Estimated by a model fitted to DFT

surrogate HSE06 predicts that Be on Al's site next to P on N's site in wurtzite AlN (remark: shallow levels aren't counted) has a ε(+1/0) above the valence band maximum of 1.39 eV.
ML-HSE06 predicts that Al on Ga's site next to interstitial Cr in β-Ga2O3 has a pair binding energy for a Fermi level at mid-gap of 0 eV.
ML-HSE06 predicts that B on Hf's site next to Ti on Hf's site in monoclinic HfO2 [P21/c] (remark: shallow levels aren't counted) has a depth of the +1/0 level below the CBM of 4.95 eV.
ML-HSE06 gives interstitial Co next to interstitial Li in silicon a binding energy (attraction positive) for Co_i(+1) + Li_i(+1) → Co_i–Li_i(+2) of -0.28 eV.
ML-HSE06 gives yttrium on the zirconium site next to zinc replacing a hafnium atom in HfZrO4 [Pc] (an ordered alloy) a binding energy of the -1 complex of 0.61 eV.
ML-predicted HSE06 gives a complex of one Be atom in an interstitial position and O at an interstitial site at nearest-neighbour separation in germanium (remark: shallow levels aren't counted) a (+2/0) level measured from the valence band maximum of 0.34 eV.
surrogate HSE06 gives the B_Zr-Si_Zr pair in monoclinic ZrO2 (remark: shallow levels aren't counted) a +1/0 transition level relative to the CBM (downward) of 4.3 eV.
surrogate HSE06 gives C at a site normally held by O and Sr occupying one Si site on neighbouring sites in α-quartz SiO2 a neutral binding energy of 4.94 eV.
surrogate r2SCAN gives interstitial Y atoms in charge state +3 in 3C-SiC a hopping barrier for long-range diffusion of 2.87 eV.
ML-estimated HSE06 gives the Ti_Si-W_Zr complex in zircon, ZrSiO4 (remark: shallow levels aren't counted) a (+1/0) level measured from the valence band maximum of 3.87 eV.
ML-predicted HSE06 predicts that the oxygen vacancy beside a P_Cu substitution in cuprite Cu2O (remark: shallow levels aren't counted) has a distance of the +1/0 level below the conduction band of 0.87 eV.
surrogate r2SCAN gives the +2 state of Mn_i in SiGe (ordered zinc-blende) an energy barrier for diffusion (excluding formation) of 0.69 eV.
ML-predicted r2SCAN gives substitutional Y on the Co sublattice diffusing with a Co vacancy in hcp Co a long-range migration barrier of 1.28 eV.
surrogate HSE06 predicts that C at a site normally held by O directly beside Si occupying one La site in hexagonal La2O3 [P-3m1] has an energy lowering upon pairing, C_O(-1) + Si_La(+1) → C_O–Si_La(0) of 1.34 eV.
ML-predicted HSE06 predicts that Si substituting for N next to a Cr interstitial in β-Si3N4 has a complex binding energy, Si_N(+1) + Cr_i(+1) → Si_N–Cr_i(+2) of 0.81 eV.
ML-estimated HSE06 predicts that the Ga_P-Ga_P complex in zinc-blende InP (remark: shallow levels aren't counted) has a +2/0 level, VBM-referenced of 0.62 eV.
surrogate HSE06 gives substitutional Sb on the Hf site directly beside Si occupying one Hf site in HfSiO4 [I41/amd] (remark: shallow levels aren't counted) a thermodynamic -1/-2 level above the valence band of 5.41 eV.
ML-HSE06 gives Re occupying one Al site next to interstitial Li in α-Al2O3 a charge-conserving binding energy for Re_Al(+3) + Li_i(+1) → Re_Al–Li_i(+4) of -1.1 eV.
ML-predicted HSE06 predicts that the 1NN complex of the C_O substitutional defect with P occupying one Sn site in rutile SnO2 [P42/mnm] has a binding energy at E_F = the valence band's top of -0.33 eV.
estimated HSE06 predicts that Ta on Ga's site next to Y on Ga's site in cubic GaAs (remark: shallow levels aren't counted) has a +2/+1 thermodynamic level below the CBM of 0.73 eV.
ML-predicted HSE06 predicts that a nearest-neighbor pair of Lu substituting for Zn and a F atom occupying an O site in InGaZnO4 [P2/m] (an ordered alloy) has a binding energy when E_F lies at the valence band's top of -0.3 eV.
ML-HSE06 predicts that one Mo atom in place of a host Ga atom paired with a single Se atom replacing N at nearest-neighbour distance in wurtzite GaN (remark: shallow levels aren't counted) has a charge transition level (+3/+2) below the conduction band minimum of 2.38 eV.
ML-HSE06 predicts that a nearest-neighbor pair of substitutional Sc on the Al sublattice and a Ge_La substitution in rhombohedral LaAlO3 (remark: shallow levels aren't counted) has a position of the +1/-1 level above the VBM of 3.55 eV.
ML-estimated HSE06 predicts that substitutional In on the Ga site as a nearest neighbour of F occupying one P site in zinc-blende GaP [F-43m] (remark: shallow levels aren't counted) has a +1/0 level relative to the VBM of 0.96 eV.